Estimated by a model fitted to DFT

Task: estimate the ML-r2SCAN+rVV10 result for orthorhombic YAlO3(001) covered by orthorhombic Ca2Ga2O5(010).
Answer: work of separation 2.88 J/m²

Q: What does ML-r2SCAN+rVV10 give for P63/mmc RhTe(10-11) on P2/c LuTaO4(010) (remark: this method failed a lab check: work of separation)?
A: The work of separation is 0.67 J/m².